At the ML-DD-RSH-CAM with spin-orbit coupling level, ordered Ba0.5Sr2.5As2 in C2/m, monoclinic shows an estimated band-gap energy of 1.0 eV. According to ML-DFT-r2SCAN, SiO2(010) surface in Cmc21, orthorhombic has an ionization energy of 8.2 eV. According to ML-r2SCAN+rVV10, LiAg5Br2ClF3(321) surface in I41md, tetragonal has a surface energy of 0.4 J m-2. According to ML-r2SCAN+rVV10, amorphous Hf–Sc–Ta–O (22.4 at.% Hf, 9.3 at.% Sc, 2.8 at.% Ta and 65.6 at.% O) (remark: a learned potential made the glass) has a dens. of 8.1 g cm⁻³. At the ML-DFT-r2SCAN level, the (0001) surface of CuGeCTe in R3m shows a r2SCAN-calculated adsorption energy E_ads for H2O of -0.4 eV. According to an ML model of a dielectric-dependent hybrid + SOC, K0.5Na0.5NbO3/SrHf0.75Ti0.25O3 on KNbO3(001) (remark: this method failed a lab check) has a barrier height for holes going from K0.5Na0.5NbO3 to SrHf0.75Ti0.25O3 of 0.3 eV. At the ML-r2SCAN+rVV10 with HSE06 band edges level, the GaPO4(0001)/PdF4(010) interface shows a barrier height for holes going from GaPO4 to PdF4 of 0.8 eV. According to ML-RPBE, In5Ge2(111) surface in C2/c, monoclinic has a H adsorption energy (RPBE) of 0.3 eV. At the ML-DFT-r2SCAN level, NdYZr4B12 in P63/mmc shows a bulk modulus K of 211 GPa. According to ML-r2SCAN+rVV10, Os(0001) grown on Ba2MgWO6(100) (remark: this method failed a lab check) has a work of interfacial separation of 1.8 J m-2. At the ML-r2SCAN+rVV10 level, K5Pb3As3(101) surface in Pnma, orthorhombic shows a surface energy of 0.3 J m-2. According to ML-DFT-r2SCAN, amorphous Si65Ti35 oxide (remark: a learned potential made the glass) has an estimated bandgap energy with band tails included of 3.4 eV. At the ML-DFT-r2SCAN level, CaMg2Fe9 in P63/mmc, hexagonal shows a bulk modulus K of 98 GPa. At the ML-r2SCAN with HSE06's shift level, amorphous Al–Si–Ca–O–N (18.2 at.% Al, 14.6 at.% Si, 7.7 at.% Ca, 50 at.% O and 9.5 at.% N) (remark: a learned potential made the glass; this method failed a lab check) shows an estimated E_Tauc of 5.5 eV. At the ML-r2SCAN+U+rVV10 level, VSb(PO4)2 in P21/m shows a hole effective mass of 8 m0. According to ML-r2SCAN, without spin-orbit coupling, over all directions, Cd2AgAlS4 in I-42m has an average electron effective mass of 0.22 m0. At the ML-r2SCAN+rVV10 level, I4/mmm In(101) on P4mm BaTiO3(100), fit 2 (remark: this method failed a lab check) shows a work of interfacial separation of 0.7 J m-2. According to ML-DFT-r2SCAN, the (20-21) surface of MgPtSi in P-62m has a surface energy of 1.2 J m-2. At the ML-r2SCAN+rVV10 level, Sr6GaSb2 in P-62m, hexagonal shows a bulk modulus K of 29 GPa. At the ML-r2SCAN+rVV10 with HSE06 band edges level, the KErS2(10-14)/CuInS2(110) interface, fit 2 (remark: 4f levels left out) shows a barrier height for holes going from KErS2 to CuInS2 of -1.0 eV. According to ML-DFT-HSE06, ScGaS3(10-11) surface in P61, hexagonal (from the bulk band edges) has an ionization energy of 6.7 eV. At the ML-DFT-r2SCAN level, the crystalline Ta3Lu–a-ZrO2 interface, with 2 interfacial O atoms per nm² (remark: a learned potential made the glass; this method failed a lab check) shows a WF_eff of 3.6 eV. At the ML-r2SCAN+rVV10 with HSE06 band edges level, the Ba2TiSi2O8(100)/Sb2Te3(0001) interface, fit 2 shows a barrier height for holes going from Ba2TiSi2O8 to Sb2Te3 of -3.6 eV. According to ML-HSE06 + SOC, the junction between Al0.5Ga0.5As0.25Sb0.75 and Al0.75Ga0.25As0.25Sb0.75, strained to InAs0.625P0.375 (110) (remark: this method failed a lab check) has a barrier height for electrons going from Al0.5Ga0.5As0.25Sb0.75 to Al0.75Ga0.25As0.25Sb0.75 of 0.1 eV. According to ML-r2SCAN+rVV10, monolayer WSi2N4 supported on RhTe2 has an unrelaxed W_sep of 0.3 J m-2. According to ML-DFT-r2SCAN, HfCoC(210) surface in Pnma, orthorhombic has a surface energy of 2.2 J m-2. At the ML-DFT-r2SCAN level, a neutral In vacancy (V_{In}) in Mg3Rh2In2 in R-3m, rhombohedral (In-rich) shows an E_form of 1.9 eV. At the ML-r2SCAN+rVV10 with HSE06 band edges level, monolayer WSi2N4 on Ti2CCl2 (remark: this method failed a lab check) shows a Schottky barrier Φ_n of 2.0 eV. At the ML-DFT-HSE06 level, N on S's site in Li2CdSnS4 in Pmn21 (remark: further charges may be stable) shows a (1-/0) charge transition level above the VBM of 1.5 eV. According to ML-DFT-r2SCAN, Pt11Ge6 in P-4m2 has a bulk modulus K of 187 GPa. At the ML-r2SCAN+rVV10 with HSE06 band edges level, the HfSiO4(101)/Cu2GeS3(010) interface shows a barrier height for holes going from HfSiO4 to Cu2GeS3 of -2.8 eV. At the ML-DFT-HSE06 level, Na3CrN3 in Cmc21 shows an estimated band-gap energy of 2.0 eV.